Compound; Space group; Case; Theory; Ionization potential [eV]
KNaSb2Se4(10-11); R3, #146; -; ML-r2SCAN+rVV10; 4.68
BaHgPF(10-10); P63mc, #186; -; ML-r2SCAN; 3.76
CaAgAs(101); P4/nmm, #129; -; ML-r2SCAN; 2.94
AgGa3As2S2; P-4m2; (001) surface; ML-r2SCAN+rVV10; 5.40